Surrogate-model predictions for materials that may not exist (not calculations).

compound, symmetry, system, method, remark, result
ordered Hg0.5Mg0.5Te0.5S0.5, Cc, -, ML-r²SCAN and r²SCAN+rVV10, -, optical dielectric constant 6.87
CaNiIrGe2, I-4m2, (001) surface, ML-r²SCAN, -, workfunction 2.31 eV
CaY5Al3, Pnma, -, ML-r²SCAN, -, shear modulus of elasticity 31.7 GPa
Ti3GeO8, I-42m, Co-on-Ti substitution (Co_Ti), ML-DD-RSH-CAM, further charges may be stable, E(+/0) - E_VBM 0.73 eV